# Values estimated by a neural network for real and hypothetical materials (not first-principles results)

At the ML-r2SCAN+rVV10 with HSE06 band edges level, a Ti3Al(0001) [P63/mmc] contact to ScAlO3(100) [Pnma] (remark: this method failed a lab check) shows an n-SBH of 1.8 eV.
According to ML-r2SCAN+rVV10 with HSE06 band edges, a NiSi(001) [Pnma] contact to CaIn2P2(10-10) [P63/mmc] (remark: this method failed a lab check) has an n-SBH of 1.4 eV.
According to ML-r2SCAN+rVV10 with HSE06 band edges, a Nb3B4(001) [Immm] contact to CaGe2O5(10-1) [P-1] (remark: this method failed a lab check) has an n-SBH of 1.0 eV.
According to ML-r2SCAN+rVV10 with HSE06 band edges, a LaPt2(110) [Fd-3m] contact to Cu2ZnSnS4(100) [I-4] (remark: this method failed a lab check) has an n-SBH of 0.4 eV.
At the ML-r2SCAN+rVV10 with HSE06 band edges level, a RuAl(100) [Pm-3m] contact to BN(110) [F-43m] (remark: this method failed a lab check) shows an n-SBH of 3.3 eV.
According to ML-r2SCAN+rVV10 with HSE06 band edges, a WB2(10-12) [P63/mmc] contact to Ga2AsP(001) [P-4m2] [zincblende (100)] (remark: this method failed a lab check) has an n-SBH of 1.1 eV.
At the ML-r2SCAN+rVV10 with HSE06 band edges level, a NiSb(10-11) [P63/mmc] contact to InAs(110) [F-43m] (remark: this method failed a lab check) shows an n-SBH of -0.3 eV.
According to ML-r2SCAN+rVV10 with HSE06 band edges, a TaSi2(0001) [P6422] contact to Ge4As2Te7(0001) [R-3m] (remark: this method failed a lab check) has an n-SBH of 0.1 eV.
According to ML-r2SCAN+rVV10 with HSE06 band edges, a Ca(110) [Fm-3m] contact to Te(10-10) [P3121] (remark: this method failed a lab check) has an n-SBH of 0.2 eV.
According to ML-r2SCAN+rVV10 with HSE06 band edges, Pm-3m TmAu(100) on Pm-3m LaAlO3(110) (remark: this method failed a lab check; 4f levels left out) has an n-SBH of 0.4 eV.
According to ML-r2SCAN+rVV10 with HSE06 band edges, I4/mmm TiAl3(112) on P63/mmc Na3As(10-11) (remark: this method failed a lab check) has an n-SBH of -0.3 eV.
According to ML-r2SCAN+rVV10 with HSE06 band edges, a Ti3InN(100) [Pm-3m] contact to La2O3(110) [Ia-3] (remark: this method failed a lab check) has an n-SBH of 0.9 eV.
According to ML-r2SCAN+rVV10 with HSE06 band edges, a ZrN(100) [Fm-3m] contact to Ba3As14(001) [P21/c] (remark: this method failed a lab check) has an n-SBH of 0.9 eV.
According to ML-r2SCAN+rVV10 with HSE06 band edges, a PdSi(011) [Pnma] contact to Ca4As2O(001) [I4/mmm] (remark: this method failed a lab check) has an n-SBH of 0.7 eV.
According to ML-r2SCAN+rVV10 with HSE06 band edges, a WC(10-10) [P-6m2] contact to Si3Ge(210) [P-4m2] [diamond structure (310)] (remark: this method failed a lab check) has an n-SBH of 0.3 eV.
According to ML-r2SCAN+rVV10 with HSE06 band edges, a TaSb2(10-1) [C2/m] contact to InP(110) [F-43m], fit 3 (remark: this method failed a lab check) has an n-SBH of 0.5 eV.
At the ML-r2SCAN+rVV10 with HSE06 band edges level, R-3c Zr3O(10-11) on P4/nmm BaZrN2(001) (remark: this method failed a lab check) shows an n-SBH of -0.1 eV.
At the ML-r2SCAN+rVV10 with HSE06 band edges level, a ZrTe(11-20) [P-6m2] contact to BaTiO3(100) [P4mm] (remark: this method failed a lab check) shows an n-SBH of 0.1 eV.
At the ML-r2SCAN+rVV10 with HSE06 band edges level, a Cu(111) [Fm-3m] contact to BiAlO3(11-20) [R3c] (remark: this method failed a lab check) shows an n-SBH of 1.0 eV.
According to ML-r2SCAN+rVV10 with HSE06 band edges, a Nb(110) [Im-3m] contact to Sr2Ta2O7(010) [Cmcm] (remark: this method failed a lab check) has an n-SBH of -0.1 eV.
At the ML-r2SCAN+rVV10 with HSE06 band edges level, an AlB2(0001) [P6/mmm] contact to InSb(100) [F-43m] (remark: this method failed a lab check) shows an n-SBH of 0.0 eV.
According to ML-r2SCAN+rVV10 with HSE06 band edges, Pnma PtGe(001) on Fd-3m C(111), fit 2 (remark: this method failed a lab check) has an n-SBH of 4.3 eV.
At the ML-r2SCAN+rVV10 with HSE06 band edges level, a ZrSi2(021) [Cmcm] contact to Ge2As2Te5(0001) [P-3m1] (remark: this method failed a lab check) shows an n-SBH of 0.1 eV.
At the ML-r2SCAN+rVV10 with HSE06 band edges level, a TiSe2(0001) [P-3m1] contact to Cu2MgSiS4(110) [Pmn21] (remark: this method failed a lab check) shows an n-SBH of 2.5 eV.